Task: estimate the ML-r2SCAN+rVV10 result for LiGa(BO$_3$)(OH)·H$_2$O [Cc, #9].
Answer: VB1–VB2 splitting 0.01 eV

Task: estimate the ML-r²SCAN result for Ga$_5$As$_2$SbS$_3$ [Pmm2, #25].
Answer: VB1–VB2 splitting 0.14 eV